Note: every value here is a machine-learned estimate of the named method's result; none was calculated or measured. Some random noise has been added.

With the ML-r2SCAN+rVV10 functional, the work of separation (relaxed separated slabs minus the joined interface, per unit area, with the impurity on its preferred side) for Mo-ended A15-type Mo3Si(001) covered first with 9.8 atoms/nm² of F and then with Ag(111) (remark: this method has passed no lab check, and failed one on pairs that react) works out to 0.8 J/m2.
ML-r2SCAN puts the minimum segregation energy (interface minus semiconductor interior, at the most favourable site) for an interstitial Ni atom located at the Si(110)/WNi4 boundary (remark: an idealized interface) at -1.8 eV.
ML-HSE06 defect binding energy (pair and separate parts all uncharged, positive means bound) for interstitial Al and one H atom in an interstitial position on neighbouring sites in La2O3: 1.51 eV.
The ML-r2SCAN minimum segregation energy (interface minus semiconductor interior, at the most favourable site) for one Zn atom in place of a host Si atom at the interface that Si(001) forms with amorphous HfTiO4 (remark: an idealized interface; a learned potential made the glass) is about 0.1 eV.
For the incremental interstitial binding energy of Pd at an interstitial site held at the vacancy-dopant cluster C3V in silicon (remark: all defects neutral), ML-HSE06 yields 3.0 eV.
Here the defect-pair binding energy for a complex of the Ta_Ge substitutional defect and substitutional Zn at nearest-neighbour separation in germanium (remark: all defects neutral) is given by ML-HSE06 as 0.74 eV.
ML-HSE06 predicts the neutral-state binding energy for one Zr atom in place of a host W atom in the first coordination shell of one Zn atom in an interstitial position in bulk 2H-WSe2 to be 2.0 eV.
If you need the pair binding strength (energy by which the neutral pair lies below its separate neutral constituents) for Ru at an interstitial site with N at a site normally held by Si as its nearest neighbour in silicon, ML-HSE06 gives about 1.8 eV.
The value we adopt for the ML-r2SCAN interface segregation energy (lowest-energy interface site minus semiconductor bulk site) of Fe at an interstitial site at the interface of Si(001) with an overlayer of TiPt3 (relaxed from COD 1539263) (remark: an idealized interface) is -1.1 eV.
The ML-HSE06 value of the association energy (energy released on pairing, with all species neutral) for the first-neighbour pair formed by one N atom in place of a host O atom and an extra O atom between lattice sites in rutile GeO2 is 1.2 eV.
With ML-r2SCAN+rVV10, the work of separation for Ir(111) bonded to ruthenium diboride-type RuB2(110) with 1.4e15 B atoms per square centimetre in between (remark: this method has passed no lab check, and failed one on pairs that react) is 3.39 J/m2.
ML-r2SCAN predicts the relaxed work of separation for Cu(001) in contact with Sb2O3(100) (valentinite structure) across an interface containing 6.8 atoms/nm² of B (remark: not checked against measurements) to be 0.58 J/m².
Here the complex binding energy (sum of the two neutral formation energies minus that of the neutral pair) for the 1NN complex of Bi substituting for Mo with Ti at a site normally held by Te in monolayer MoTe2 is given by ML-HSE06 as 1.10 eV.
The ML-r2SCAN prediction for the segregation energy (negative when the best interface site is more stable than a site inside the semiconductor) of Cu at an interstitial site at the boundary between Si(001) and a film of ZrGe2 (remark: an idealized interface) is -1.55 eV.
Based on ML-r2SCAN, the impurity-modified work of separation for the RuAl(110)/ζ-Fe2N-type W2C(101) interface after the addition of 1.1e15 atoms/cm² of Ti (remark: not checked against measurements) is estimated at 3.5 J/m2.
The ML-HSE06 pair dissociation energy (energy needed to split the neutral pair into isolated neutral defects) for Ge with H at an interstitial site sitting right next to a substitutional Hf atom is 1.61 eV.
The table lists the ML-r2SCAN work of separation (relaxed, with the impurity staying on whichever surface gives the lower energy) for an overlayer of TiN(001) on La-ended La2SiO5(010) (X1 oxyorthosilicate structure) with Cl at 11.3 atoms per nm² at the buried interface (remark: not checked against measurements) as 0.8 J/m2.
